| crystal | theory | remark | per-atom formation energy [eV per atom] |
|---|---|---|---|
| As-Te-Se-Si glass (26 at.% Te, 18 at.% Se and 15 at.% Si, balance As) | ML-r²SCAN+D3 | a learned potential made the glass | 0.0 |
| amorphous Se56Mg37La7 oxide | ML-r²SCAN | a learned potential made the glass | -2.1 |
| amorphous Se20Te80 | ML-r²SCAN+D3 | a learned potential made the glass | 0.1 |
| SiTiTaON glass (30.4 at.% Si, 2 at.% Ti, 1.4 at.% Ta, 62.3 at.% O and 4 at.% N) | ML-r²SCAN | a learned potential made the glass | -2.8 |